Estimates, from a fitted model

For the model, MnSi2 gets an ML-estimated electron work function of 4.42 electron volts. Q: What is the ML-estimated photoelectric work function of Rb2SeBr6?
A: 5.4 electron volts.